Estimated by a model fitted to DFT

| compound | symmetry | case | theory | result |
|---|---|---|---|---|
| beta-Ga2O3 | C2/m | vacancy on the O sublattice directly beside the Lu_Ga substitutional defect | ML-estimated HSE06 | binding energy evaluated at the conduction band's bottom -0.11 eV |
| wurtzite ZnO | P63mc | nearest-neighbour configuration of Cl occupying one O site and an interstitial K atom | ML-HSE06 | binding energy (positive if they attract) (between neutral defects) -0.46 eV |
| InGaZnO4 | P2/m | substitutional Ta on the Zn site with substitutional Hf on the In site as its nearest neighbour, an ordered alloy | estimated HSE06 | association energy for Hf_In(+1) + Ta_Zn(+1) → Hf_In–Ta_Zn(+2) -0.08 eV |
| hexagonal La2O3 | P-3m1 | substitutional Sc on the La site adjacent to the Cu_i defect | estimated HSE06 | binding energy, neutral complex from neutral partners 0.54 eV |